Predictions of a model fitted to DFT for materials that may not exist (not calculations)

ML-r²SCAN on a learned potential's paths run on Mo4SrO6 (space group P4/mmm, #123), migration of the O vacancy, path: the easiest finished: migration energy ΔEm = 1.43 eV